Surrogate-model predictions

crystal & space group & system & method & binding energy (positive if they attract) (between neutral defects) [eV] \\
\hline
monoclinic HfO2 & P21/c & extra Cr atom between lattice sites directly beside substitutional Al on the Hf site & estimated HSE06 & 4.05 \\